Machine-learning estimates, not calculations

At the surrogate HSE06 level, N substituting for O beside Li at an Al site in alpha-Al2O3 [R-3c] shows a charge-conserving binding energy for Li_Al(-1) + N_O(+1) → Li_Al–N_O(0) of 2.34 eV. At the surrogate HSE06 level, the H-on-Si substitution with the Se-on-Si substitution as its nearest neighbour in 4H-SiC shows a binding energy (Fermi level at the conduction band's bottom) of 1.07 eV. At the ML-HSE06 level, a complex of the Sc_Zr substitutional defect and the Na-on-Zr substitution at nearest-neighbour separation in m-ZrO2 shows a binding energy, neutral complex from neutral partners of 0.82 eV. At the ML-estimated HSE06 level, a complex of substitutional C on the O sublattice and substitutional Lu on the Hf sublattice in polar orthorhombic HfO2 shows a pair binding energy at total charge -1 of 0.11 eV. At the ML-estimated HSE06 level, B on Ga's site next to B on Ga's site in wurtzite GaN [P63mc] shows a pair binding energy (B_Ga(0) + B_Ga(+1) → B_Ga–B_Ga(+1)) of 0.51 eV. According to estimated HSE06, the Sn_Al-Cr_i complex in wurtzite AlN [P63mc] (remark: shallow levels aren't counted) has a depth of the +3/+2 level below the CBM of 4.39 eV. At the ML-HSE06 level, a complex of Ge at a Si site and a Sr atom occupying a Si site in diamond cubic Si (remark: shallow levels aren't counted) shows a ε(-1/-2) referenced to the valence band edge of 1.12 eV.